# Surrogate-model predictions for known or invented materials (not simulated directly)

At the ML-r²SCAN with HSE06 band edges level, a vacant H site (VH) in tetragonal LiO₂C₃H in P4/mbm (defect formation energy minimized over growth conditions) (remark: further charges may be stable) shows an energy of defect formation with the Fermi level at the gap centre of 1.64 eV.
According to an ML model of the study of a defect (r²SCAN, against HSE06's band edges), Sb on the Sn site (SbSn) in orthorhombic N₄SiSnZn₂ in Pmn2₁ (remark: further charges may be stable) has a defect formation energy for a midgap Fermi level, minimized over the allowed atomic chemical potentials of 0.51 eV.
At the ML-r²SCAN+rVV10 with HSE06 band edges level, Dy on Hg's site in HgSe in P3221 (in the growth that favours it most) (remark: further charges may be stable) shows an energy of defect formation with the Fermi level at the gap centre of 0.84 eV.
According to ML-r²SCAN with HSE06 band edges, Tb on Ge's site in Ca3Ge4 in P63/m (in the growth that favours it most) (remark: further charges may be stable) has an energy of defect formation with the Fermi level at the gap centre of 2.41 eV.
At the ML-r²SCAN with HSE06 band edges level, an interstitial H atom (Hᵢ) in monoclinic Cu₂HfTe₃ in C2/m (defect formation energy minimized over growth conditions) (remark: further charges may be stable) shows an energy of defect formation with the Fermi level at the gap centre of 1.52 eV.
According to ML-r²SCAN with HSE06 band edges, H on the Se site (HSe) in cubic Ca₄Sb₆Se₁₉ in I23 (defect formation energy minimized over growth conditions) (remark: further charges may be stable) has an energy of defect formation with the Fermi level at the gap centre of 1.10 eV.
At the ML-r²SCAN with HSE06 band edges level, a vacant O site (VO) in triclinic Al₃BaBi₂Nb₃O₁₅ in P1̄ (defect formation energy minimized over growth conditions) (remark: further charges may be stable) shows an energy of defect formation with the Fermi level at the gap centre of 2.61 eV.
According to an ML model of the study of a defect (r²SCAN+rVV10, against HSE06's band edges), Sr on the In site (SrIn) in hexagonal InSb in P6₃mc (remark: further charges may be stable) has a defect formation energy for a midgap Fermi level, minimized over the allowed atomic chemical potentials of 1.84 eV.
According to ML-r²SCAN with HSE06 band edges, Mg on the Na site (MgNa) in triclinic Na₇O₃₀Si₈Tl₂₁ in P1̄ (defect formation energy minimized over growth conditions) (remark: further charges may be stable) has an energy of defect formation with the Fermi level at the gap centre of 0.99 eV.
According to ML-r²SCAN with HSE06 band edges, N on the O site (NO) in triclinic AlGa₇O₁₂ in P1̄ (defect formation energy minimized over growth conditions) (remark: further charges may be stable) has an energy of defect formation with the Fermi level at the gap centre of 2.47 eV.
According to ML-r²SCAN+rVV10 with HSE06 band edges, a native Mg interstitial (Mgᵢ) in trigonal Mg₂Sb₂Sr in P3̄m1 (defect formation energy minimized over growth conditions) (remark: further charges may be stable) has an energy of defect formation with the Fermi level at the gap centre of 0.80 eV.
According to ML-r²SCAN with HSE06 band edges, Li on the Sr site (LiSr) in trigonal O₂SrZn in P3₁21 (defect formation energy minimized over growth conditions) (remark: further charges may be stable) has an energy of defect formation with the Fermi level at the gap centre of 0.94 eV.
According to ML-r²SCAN with HSE06 band edges, Sc on the Ti site (ScTi) in triclinic HfO₄Ti in P1̄ (defect formation energy minimized over growth conditions) (remark: further charges may be stable) has an energy of defect formation with the Fermi level at the gap centre of 0.32 eV.
At the ML-r²SCAN with HSE06 band edges level, F on the O site (FO) in tetragonal Bi₂O₁₁Si₄ in P4₂/m (defect formation energy minimized over growth conditions) (remark: further charges may be stable) shows an energy of defect formation with the Fermi level at the gap centre of 0.60 eV.
According to ML-r²SCAN with HSE06 band edges, Ta on the Zn site (TaZn) in tetragonal HgMgSe₄Zn₂ in I4̄2m (defect formation energy minimized over growth conditions) (remark: further charges may be stable) has an energy of defect formation with the Fermi level at the gap centre of 1.87 eV.
According to an ML model of the study of a defect (r²SCAN, against HSE06's band edges), Gd on the La site (GdLa) in monoclinic La₄Li₃O₄SbSe₃Zn in Cm (remark: further charges may be stable) has a defect formation energy for a midgap Fermi level, minimized over the allowed atomic chemical potentials of -0.17 eV.
At the ML-r²SCAN+rVV10 with HSE06 band edges level, As vacancy in MgIn2SnAs4 in I-42m (in the growth that favours it most) (remark: further charges may be stable) shows an energy of defect formation with the Fermi level at the gap centre of 1.98 eV.
According to ML-r²SCAN+rVV10 with HSE06 band edges, a vacant S site (VS) in monoclinic KNbS₅ in P2₁/c (defect formation energy minimized over growth conditions) (remark: further charges may be stable) has an energy of defect formation with the Fermi level at the gap centre of 0.31 eV.
At the ML-r²SCAN+rVV10 with HSE06 band edges level, C on the As site (CAs) in tetragonal As₂Hg in I4₁22 (defect formation energy minimized over growth conditions) (remark: further charges may be stable) shows an energy of defect formation with the Fermi level at the gap centre of 3.36 eV.
According to ML-r²SCAN with HSE06 band edges, Si vacancy in BeSiAsP in Cc (in the growth that favours it most) (remark: further charges may be stable) has an energy of defect formation with the Fermi level at the gap centre of 2.57 eV.
According to an ML model of the study of a defect (r²SCAN, against HSE06's band edges, with one trapped carrier's self-interaction removed), N on the Se site (NSe) in cubic MgSe₄Zn₃ in P4̄3m (remark: further charges may be stable) has a defect formation energy for a midgap Fermi level, minimized over the allowed atomic chemical potentials of 1.66 eV.
At the ML model of the study of a defect (r²SCAN, against HSE06's band edges) level, C on N's site in Ti2ON2 in P1 (remark: further charges may be stable) shows a defect formation energy for a midgap Fermi level, minimized over the allowed atomic chemical potentials of 2.29 eV.
According to ML-r²SCAN with HSE06 band edges, La on Ba's site in Ba4Ta2O9 in P63/m (in the growth that favours it most) (remark: further charges may be stable) has an energy of defect formation with the Fermi level at the gap centre of -1.23 eV.
At the ML-r²SCAN with HSE06 band edges level, Ni on the Mg site (NiMg) in tetragonal Al₂MgN₄Si in I4̄2m (defect formation energy minimized over growth conditions) (remark: further charges may be stable) shows an energy of defect formation with the Fermi level at the gap centre of 1.33 eV.
At the ML-r²SCAN with HSE06 band edges level, interstitial H in NaSi in C2/c (in the growth that favours it most) (remark: further charges may be stable) shows an energy of defect formation with the Fermi level at the gap centre of 1.30 eV.
According to an ML model of the study of a defect (r²SCAN+rVV10, against HSE06's band edges, with one trapped carrier's self-interaction removed), an interstitial H atom (Hᵢ) in cubic MgSe in Fm3̄m (remark: further charges may be stable) has a defect formation energy for a midgap Fermi level, minimized over the allowed atomic chemical potentials of 2.16 eV.
According to ML-r²SCAN with HSE06 band edges, Te on the S site (TeS) in cubic AgNd₅S₈ in F4̄3m (defect formation energy minimized over growth conditions) (remark: further charges may be stable) has an energy of defect formation with the Fermi level at the gap centre of 0.77 eV.
According to an ML model of the study of a defect (r²SCAN, against HSE06's band edges), an interstitial Ge atom (Geᵢ) in triclinic Co₄K₁₀O₉ in P1 (remark: further charges may be stable) has a defect formation energy for a midgap Fermi level, minimized over the allowed atomic chemical potentials of 3.40 eV.
At the ML-r²SCAN with HSE06 band edges level, Sr vacancy in SrTa2O6 in Pbam (in the growth that favours it most) (remark: further charges may be stable) shows an energy of defect formation with the Fermi level at the gap centre of 1.11 eV.
At the ML-r²SCAN+rVV10 with HSE06 band edges level, S on the F site (SF) in orthorhombic AlBi₃F₄O₄ in Pnma (defect formation energy minimized over growth conditions) (remark: further charges may be stable) shows an energy of defect formation with the Fermi level at the gap centre of 1.93 eV.
At the ML-r²SCAN+rVV10 with HSE06 band edges level, a vacant Zn site (VZn) in monoclinic As₃PSi₂Zn₂ in C2 (defect formation energy minimized over growth conditions) (remark: further charges may be stable) shows an energy of defect formation with the Fermi level at the gap centre of 1.25 eV.